Estimates, from a fitted model

Columns: ML-estimated minimum direct gap [eV]; ML-estimated band gap [eV]
lanthanum aluminum sulfide (La1.4Al0.6S3) is 2.77, 2.95
cesium indium sulfide (Cs2In2S5) is 3.21, 2.86
copper scandium telluride (CuScTe2) is 0.99, 0.54
Ce4FeHO8 is 2.01, 2.33
RbCs2BiBr1.87I4.13 is 2.65, 2.10
CuGaSiTe4 (I-4, no. 82) is 1.32, 1.24
CsCaI3 is 4.94, 5.16
As4Cd3S13 is 2.73, 2.38
mercury indium oxide (HgIn2O4) is 2.16, 2.37
Ge6P (R-3m, no. 166) is 0.72, 0.65
SiAg2Se1.99S1.01 is 2.24, 2.11
Sn2P4Ge4S3O15 is 4.40, 3.95
Al7Se10 is 3.05, 3.09
KCuSb2Se4 is 1.27, 1.15
ZnOCH5N is 5.50, 4.83
rhodium cadmium selenide (RhCd3Se3) is 1.46, 1.27